Estimates, from a fitted model

For each compound: ML-estimated direct bandgap [eV]; ML-estimated band gap [eV]
Sn₀.₉₄In₀.₀₆S 1.28 1.08
ErCdSn2Se6 1.57 1.22
BaDyCuSe3 2.14 1.96
IrAl₃As₃ 1.31 1.23